Estimated by a model fitted to DFT

sinoite (N2OSi2), P_Si-W_Si
functional: ML-predicted DFT-HSE06
remark: shallow levels aren't counted
trap depth E_c − E_t (0/−1): 2.12 eV

cubic O3Sc2 (Ia-3), V_Sc-Na_i
functional: surrogate DFT-HSE06
remark: shallow levels aren't counted
trap depth E_c − E_t (+2/+1): 5.13 eV

monoclinic HfO2 (P21/c), Ag_Hf-Sc_Hf
functional: estimated DFT-HSE06
remark: shallow levels aren't counted
trap depth E_c − E_t (−2/−3): 3.65 eV

ZB InP, Ca_In-Cd_In
functional: ML-estimated DFT-HSE06
remark: shallow levels aren't counted
trap depth E_c − E_t (0/−1): 1.25 eV

CaF2 (Fm-3m), I on F's site next to a vacancy of Ca
functional: ML-DFT-HSE06
remark: shallow levels aren't counted
trap depth E_c − E_t (+2/+1): 7.4 eV

cubic AsGa, C_As-Cr_i
functional: ML-predicted DFT-HSE06
remark: shallow levels aren't counted
trap depth E_c − E_t (+1/0): 0.9 eV

α-quartz O2Si (P3221), V_Si-F_i
functional: ML-estimated DFT-HSE06
remark: shallow levels aren't counted
trap depth E_c − E_t (−3/−5): 1.51 eV

m-O2Zr, Cd_Zr-Sn_Zr
functional: estimated DFT-HSE06
remark: shallow levels aren't counted
trap depth E_c − E_t (+1/0): 4.73 eV

4H-CSi (P63mc), Co_i-F_i
functional: ML-DFT-HSE06
remark: shallow levels aren't counted
trap depth E_c − E_t (+2/+1): 2.99 eV

rutile GeO2 (P42/mnm), F_O-Li_Ge
functional: surrogate DFT-HSE06
remark: shallow levels aren't counted
trap depth E_c − E_t (−1/−2): 2.24 eV

GaInO4Zn (P2/m), Hf_In-S_O, an ordered alloy
functional: ML-DFT-HSE06
remark: shallow levels aren't counted
trap depth E_c − E_t (+3/+1): 2.12 eV